Estimated by a model fitted to DFT

| crystal | space group | system | functional | migration barrier [eV] |
|---|---|---|---|---|
| InP | F-43m | Hf migration by the interstitial mechanism, zinc-blende, charge +1 | surrogate r2SCAN | 1.51 |
| Al2O3 | R-3c | Co migration by the interstitial mechanism, corundum, charge 0 | ML-predicted r2SCAN | 1.6 |
| bixbyite Sc$_2$O$_3$ | - | Hf$_\text{i}$ migration, 4+ charge state | ML-estimated HSE06 | 2.27 |
| NiSi2 | Fm-3m | Mn migration by the vacancy mechanism, fluorite-type, on Si's site, paired with a vacancy of Si | surrogate r2SCAN | 1.85 |
| rock-salt MgO | - | S$_\text{i}$ migration, 2- charge state | estimated HSE06 | 1.85 |
| ZnS | F-43m | F migration by the vacancy mechanism, zinc-blende, on S's site, paired with a vacancy of S, charge +3 | surrogate HSE06 | 1.73 |
| 3C-SiC | - | V$_\text{Si}$-mediated Ta$_\text{Si}$ diffusion, neutral charge state | ML-predicted r2SCAN | 4.78 |
| α-quartz SiO$_2$ | - | Zr$_\text{i}$ migration, 4+ charge state | surrogate HSE06 | 0.94 |